Machine-learned estimates follow: all values approximate what the named method would give, and none is a calculation or measurement. Some random noise has been added.

Entry for the vanadium interstitial adjacent to a Ti substitutional on Mg in B1 magnesium oxide: ML-estimated hybrid DFT (HSE06) Eb (neutral pair from neutral constituents, energy released on pairing) = 4.0 eV.
At the ML-estimated hybrid DFT (HSE06) level, the binding energy of the complex (neutral pair from neutral constituents, isolated defects minus complex) for Ca on Si's site next to S on O's site in α-quartz SiO2 (P3221) is about 2.9 eV.
We report the ML-estimated hybrid DFT (HSE06) binding energy (positive if they attract) (between neutral defects) for a complex of aluminum at the zinc position and lithium at an interstitial site in zinc-blende ZnS as 0.78 eV.
For the Cr–O complex (Cr(B)–O(N)) in BN (F-43m), ML-estimated hybrid DFT (HSE06) gives the association energy for neutral defects (positive means attraction) as 1.13 eV.
The short answer is that the ML-estimated hybrid DFT (HSE06) binding energy of the complex for neutral defects (energy cost of separating the pair) for a Cl–O defect pair (Cl_N–O_N) in wurtzite AlN (P63mc, No. 186) is 1.16 eV.
Density functional theory with ML-estimated hybrid DFT (HSE06) puts the E_bind (positive means attraction) for neutral pair from neutral constituents for the O_Te–Ti_i complex in cubic CdTe at 1.7 eV.
Note on Cu on Sn's site next to interstitial Fe in rutile SnO2 (P42/mnm): association energy for neutral defects (energy released on pairing) with ML-estimated hybrid DFT (HSE06) is about 3.8 eV.
The ML-estimated hybrid DFT (HSE06) prediction for the defect-defect binding energy of a complex of Bi substituting for S and Cr at a site normally held by W at nearest-neighbour separation in monolayer WS2 (remark: all defects neutral) is about 1.1 eV.
The binding energy for neutral defects (energy released on pairing) that ML-estimated hybrid DFT (HSE06) assigns to the Sr–Nb complex (Sr_Ga–Nb_i) in gallium mononitride is 4.0 eV.
In ML-estimated hybrid DFT (HSE06), the Eb for neutral defects (energy released on pairing) associated with a N-on-C substitution adjacent to the Mn interstitial (N_C–Mn_i) in 4H-SiC is about 0.97 eV.
